Zn$_4$RbSi$_3$P$_6$ (P4/mmm) / ML-DFT-r2SCAN / modulus of elasticity in shear: 31.6 GPa